Surrogate-model predictions

Q: What does surrogate HSE give for Al on Ge's site next to Li on Ge's site in rutile GeO2 (P42/mnm)?
A: The pairing energy for n-type limit, E_F = E_c (energy cost of separating the pair) is -1.2 eV.